Machine-learning estimates, not calculations

Pt (100) deposited on Cu2SiSe3 (010) by ML-estimated r2SCAN+rVV10 (remark: this method failed a lab check: work of separation) → work of separation 2.5 J/m²